crystal & space group & system & method & remark & result \\
\hline
Ag$_{2}$Y$_{2}$HfSe$_{6}$ (silver yttrium hafnium selenide) & P-31m & - & ML-DFT-r2SCAN & - & mean longitudinal polar phonon 23 meV \\
F-43m InSb (110)/Pm-3m BaSnO$_{3}$ (100) heterointerface & - & - & ML-r²SCAN+rVV10 with HSE06 band edges & - & conduction offset (film less substrate) 0.2 eV \\
Pna2$_{1}$ CdAs$_{2}$ (100) with a Pm-3m RuAl (100) overlayer & - & - & ML-r²SCAN+rVV10 & - & shortest distance across 2.4 Å \\
Y$_{2}$AuSi$_{3}$ (yttrium gold silicide) & Fddd & - & ML-DFT-r2SCAN & - & interband ε2 (2 eV) 22 \\
intermetallic Cr$_{2}$Co$_{5}$Ag$_{8}$Pd$_{5}$ & P-1 & - & ML-DFT-r2SCAN & - & reflectance (650 nm) 65 % \\
NiP$_{2}$O$_{6}$ & P4$_{2}$/mnm & - & ML-r²SCAN+U & - & formation energy with spin-orbit coupling -2.1 eV/atom \\
La3Ta3Ir2Pd2 & R-3m & - & ML-DFT-r2SCAN & - & elastic constant (C12) 102 GPa \\
NiRuSc$_{2}$O$_{4}$ (nickel ruthenium scandium oxide) & C2/m & - & ML-r²SCAN+U & - & elastic constant (C44) 65 GPa \\
Bi$_{9}$Gd$_{3}$B$_{2}$O$_{21}$ & P3 & - & ML-DFT-r2SCAN & - & cohesive energy 5.0 eV/atom \\
ScCa2Zn3 & P4/mmm & - & ML-DFT-r2SCAN & - & states at Fermi level with spin-orbit coupling 0.61 per eV per atom \\
Fm-3m KF (100) with a R-3c Ti$_{2}$O$_{3}$ (0001) overlayer, fit 2 & - & - & ML-r²SCAN+rVV10 & - & shortest distance across 2.0 Å \\
Ca$_{2}$H$_{6}$BiN$_{9}$OS & P-1 & - & ML-r²SCAN+rVV10 & - & elastic constant (C66) 18 GPa \\
YAg2Sb & I4/mmm & - & ML-DFT-r2SCAN & probably metallic, and in good metals electrons carry most of the heat & minimum lattice thermal conductivity 0.54 W/(m K) \\
KLaSe2 & R-3m & - & ML-r²SCAN+rVV10 & - & predicted least direct gap 2.9 eV \\
intermetallic SrMg$_{3}$Zn$_{2}$ & P4$_{1}$32 & - & ML-DFT-r2SCAN & - & daylight through a 10 nm film 27 % \\
Mg$_{2}$SbN$_{3}$ & Cmc2$_{1}$ & - & ML-DFT-r2SCAN & - & refractive index 2.2 \\
GaAs & P42/mnm & Sn on As's site & ML-DD-RSH-CAM & further charges may be stable & transition level below conduction band (0/-1) 1.2 eV \\
ordered In$_{0.875}$Ga$_{0.125}$P & P2$_{1}$/c & - & ML-r²SCAN and r²SCAN+rVV10 & - & birefringence 0.02 \\
Ca$_{3}$Co$_{4}$B$_{4}$Ir$_{2}$ & P4/nmm & - & ML-DFT-r2SCAN & probably metallic, and in good metals electrons carry most of the heat & minimum lattice thermal conductivity 1.1 W/(m K) \\
C12H9ClPr4O3 & Cc, #9 & - & ML-r²SCAN+rVV10 shifted to the HSE06 gap & 4f levels left out & predicted onset above band gap 0.11 eV \\
MnIrSe$_{4}$ (manganese iridium selenide) & P2/m & - & ML-r²SCAN+rVV10 & - & hydrostatic bulk modulus 41 GPa \\
Ti6Al9PdPt5Au5 & Pmn21 & - & ML-DFT-r2SCAN & - & density 10 g/cm³ \\
Ti$_{22}$Ta$_{2}$O$_{49}$ (titanium tantalum oxide) & Pmm2 & neutral missing oxygen atom (V$_{\mathrm{O}}$) & ML-r²SCAN+U & - & change of the net moment by a vacancy 0.01 μB \\
Mg$_{3}$K$_{2}$Se$_{2}$SO & Cmcm & - & ML-r²SCAN+rVV10 & - & highest phonon frequency 629 cm-1 \\